Surrogate-model predictions

Formula & Functional & Remark & Ideal work of separation [J m-2] \\
\hline
P63/mmc Ti2AlC(0001) on R-3m NaHoS2(10-14) & ML-estimated r2SCAN+rVV10 & this method failed a lab check: work of separation & 1.86 \\
P6/mmm CoSn(10-10) on I4/mmm MoSi2(001) & ML-estimated r2SCAN+rVV10 & - & 2.85 \\
P6_3/mmc Ru(0001) on I4/mmm Bi2O2Se(112) & ML-estimated r2SCAN+rVV10 & this method failed a lab check: work of separation & 1.68 \\
I4/mmm Ba2ZrS4(110) on R-3m NaInSe2(01-12) & ML-estimated r2SCAN+rVV10 & - & 0.74 \\
Pnma SrRuO3(010) on I4mm BaSrTi2O6(110) [perovskite (100)] & ML-estimated r2SCAN+rVV10 & this method failed a lab check: work of separation & 2.97 \\
interface between V(110) and InTaO4(010) & ML-estimated r2SCAN+rVV10 & this method failed a lab check: a work of adhesion's change between two substrates & 3.17 \\
CuAu(101) on TiC(110) (rock salt structure) & ML-estimated r2SCAN+rVV10 & this method has passed no lab check, and failed one on pairs that react & 3.14 \\
C2/m BaBiO3(10-1) on Fd-3m ZnGa2O4(110) & ML-estimated r2SCAN+rVV10 & - & 1.67 \\
I4/mmm In(101) on Pnma SrRuO3(010) & ML-estimated r2SCAN+rVV10 & - & 1.66 \\
Ti(0001) on TiSi(001) (FeB structure) & ML-estimated r2SCAN+rVV10 & this method has passed no lab check, and failed one on pairs that react & 4.24 \\
I41/amd MoB(001) on Pnma BaCl2(100) & ML-estimated r2SCAN+rVV10 & this method failed a lab check: work of separation & 0.67 \\
F-43m ErNiSb(110) on Ama2 Sr2GeSe4(010) & ML-estimated r2SCAN+rVV10 & - & 1.13 \\
P4_2/mmc PtS(101) on Fm-3m ScN(100) & ML-estimated r2SCAN+rVV10 & - & 1.07 \\
Im-3m Fe(110) on Fm-3m Pb(111) & ML-estimated r2SCAN+rVV10 & - & 2.41 \\
Pbcn W2C(010) on Pm-3m TlCl(110) & ML-estimated r2SCAN+rVV10 & this method failed a lab check: work of separation & 1.55 \\
P-6m2 MoP(10-10) on R3m Ga3PO7(11-20) & ML-estimated r2SCAN+rVV10 & this method failed a lab check: work of separation & 1.75 \\